Compound; Space group; System; Functional; Remark; Result
K5TbMo4O16; I41/a, #88; -; ML-DFT-r2SCAN; -; electron effective mass 4.7 electron masses
Mn2PtS6; C2/m, #12; -; ML-r2SCAN+rVV10; -; shear modulus 23.8 GPa
Ru2InSb5; Pc, #7; (101)-oriented surface; ML-DFT-PBEsol; -; surface energy 0.97 J/m²
Tl2CuVSe4; C2, #5; neutral Cu vacancy, Cu-rich limit; ML-r2SCAN+rVV10; -; formation energy 1.05 eV
Ba3Zn2O4F2; I4/mmm, #139; -; ML-r2SCAN+U; -; predicted band gap 1.49 eV
tetragonal CuGaSe2(103) with a cubic ZrIr3(100) overlayer; -; -; ML-r2SCAN+rVV10; this method failed a lab check; work of separation 2.89 J/m²
a-S0.84As0.11Se0.05; -; -; ML-r2SCAN with HSE06's shift; "a learned potential made the glass; this method failed a lab check"; predicted Tauc gap 2.25 eV
a-In0.48B0.38Sn0.14Ox; -; -; ML-r2SCAN+rVV10; a learned potential made the glass; Young's modulus 95 GPa
C7H7SrBrO6; R3, #146; -; ML-r2SCAN+rVV10; -; bulk modulus 22.5 GPa
Mg2Si2As3P; C2; Ni on Mg's site; ML-r2SCAN with HSE06 band edges; further charges may be stable; transition level above valence band (+1/0) 0.19 eV
Pm-3m ScPd3(111) on Pnma LaAsTe(001); -; -; ML-r2SCAN+rVV10 with HSE06 band edges; this method failed a lab check; electron barrier 0.03 eV
LuMn8Al7Zn8O36; P4/nmm; -; ML-r2SCAN+U; -; electron effective mass 1.77 electron masses
MgIn5Sn4; P4/mmm, #123; -; ML-DFT-r2SCAN; -; plasma frequency 8.41 eV
Ag5BiSe4; Immm; (001) surface; ML-DFT-r2SCAN; -; ionization energy 4.89 eV
MgNi2AsO6; P1, #1; -; ML-r2SCAN+U; -; shear modulus 93 GPa
BaCa4Rh2; Ima2, #46; (Ca_Rh + Rh_Ca) defect complex, charge: 0; ML-DFT-r2SCAN; -; energy to exchange two nearby atoms 2.07 eV
β-ThCl4(101) with a tetragonal CuGaS2(110) overlayer; -; -; ML-r2SCAN+rVV10; this method failed a lab check; work of separation 0.35 J/m²
Berthollet's salt; P21/m, #11; -; ML-DFT-r2SCAN; -; static dielectric constant 5.40
amorphous Si44B40Zn16 oxide; -; -; ML-r2SCAN+rVV10; a learned potential made the glass; formation energy -2.61 eV/atom
NaBa4Y2B8O18ICl2; P42nm, #102; -; ML-DFT-r2SCAN; -; static dielectric constant 9.2
ScAl35N36; Pc; -; ML-DFT-r2SCAN; -; electronic permittivity 4.29
Sr2LaGa9Co2; P3, #143; -; ML-DFT-r2SCAN; -; predicted band gap 0.00 eV
VPbBi; Fddd; -; ML-DFT-r2SCAN; -; predicted band gap 0.00 eV
MgRhAg; P-1, #2; (11-1)-oriented surface; ML-DFT-PBEsol; -; surface energy 1.34 J/m²
a-SiO2/(La,Nb)Ox/a-HfO2 (La:Nb = 50:50 in the interlayer); -; -; ML-DFT-r2SCAN; "a learned potential made the glass; this method failed a lab check; the HfO2 is largely crystalline"; threshold shift -0.374 V
Fe(110)/Ta3N5(110) interface; -; -; ML-r2SCAN+rVV10; this method failed a lab check; work of separation 2.45 J/m²
a-Te0.53Ge0.27Se0.2; -; -; ML-r2SCAN+rVV10; a learned potential made the glass; density 5.08 g/cm³
Si2O3(OH)2; C2; -; ML-G0W0 with spin-orbit coupling; -; predicted band gap 9.55 eV
Al6Ge5; R-3c, #167; B-on-Ge substitution, in the growth environment that most promotes this defect; ML-r2SCAN with HSE06 band edges; further charges may be stable; formation energy with Fermi level in mid gap 0.64 eV
Ni2Te4Br; P2/m, #10; -; ML-r2SCAN+rVV10; -; plasma frequency 3.04 eV
I-42d CuGaSe2(101) on P42/mnm SnO2(100); -; -; ML-r2SCAN+rVV10 with HSE06 band edges; -; valence offset (film less substrate) 2.92 eV
Rh2TiTe; I4/mmm; -; ML-DFT-r2SCAN; -; plasma frequency 3.21 eV